Estimates from a network trained on simulations for real and hypothetical materials (not first-principles results):

the cobalt disilicide (111)/single-layer WSi2N4 junction was studied in ML-r2SCAN+rVV10 with HSE06 band edges (remark: this method failed a lab check), where its electron barrier equals 1.93 eV.
Within ML-r2SCAN, the calcium yttrium tin oxide Ca2YSnO [P4/mmm] is found to have a bulk modulus of 68 GPa.
P1 Sc1 Se4 [P21/c] was studied in ML-r2SCAN+rVV10, where its electron effective mass equals 0.93 m_e.
Within ML-r2SCAN, the aluminum iron cobalt germanide Al8Fe5Co14Ge3 [P-6m2] is found to have a shear modulus of 95 GPa.
A Tb dopant on a Ho site (Tb(Ho)) in pyrochlore Ho2Pt2O7 (at the chemical potential limit most favorable to the defect) was studied in ML-r2SCAN with HSE06 band edges (remark: further charges may be stable), where its formation energy with Fermi level in mid gap equals -0.09 eV.
Bi1 Li1 O5 P1 [P-1] was studied in ML-r2SCAN+U and HSE06, where its static dielectric constant equals 13.1.
Within ML-HSE06, Cd on As's site in CdGeAs2 [I-42d] (remark: further charges may be stable) is found to have a transition level above valence band (+1/0) of 0.48 eV.
the Re impurity in Ta at T = 750 K was studied in ML-r2SCAN, where its free energy of segregation to grain boundaries equals -0.14 eV.
Within ML-r2SCAN+rVV10, Y2MgBi intermetallic [R-3m] is found to have a plasma frequency of 2.74 eV.
An As antisite on the Al site (As(Al)) in lanthanum aluminum gallium arsenide LaAl7Ga7As15 [P21] was studied in ML-r2SCAN with HSE06 band edges (remark: further charges may be stable), where its transition level above valence band (+1/0) equals 0.81 eV.
Within ML-r2SCAN+rVV10, the silicon nitride (0001) (β-silicon nitride structure)/yttrium (0001) interface (remark: this method failed a lab check) is found to have a work of separation of 3.18 J/m².
Ag3Sn on a germanium (100) substrate was studied in ML-r2SCAN with HSE06 band edges (remark: this method failed a lab check), where its electron barrier equals 0.63 eV.
The (110) surface of Mo3 Si4 Ta9 [P42/n] was studied in ML-r2SCAN, where its work function equals 3.98 eV.
A Li dopant on a Ca site (Li(Ca)) in CaMoO4 (calcium molybdate) [P21/c] was studied in ML-r2SCAN with HSE06 band edges (remark: further charges may be stable), where its transition level above valence band (0/-1) equals 1.51 eV.
Within ML-r2SCAN, Ga and P on each other's sites in Ga5P3 [P63/mcm] (charge: 0) is found to have an energy to exchange two nearby atoms of 0.96 eV.
a-La–Sc–O–N (27.1 at.% La, 14 at.% Sc, 53.6 at.% O and 5.3 at.% N) was studied in ML-r2SCAN+rVV10 (remark: a learned potential made the glass), where its density equals 5.60 g/cm³.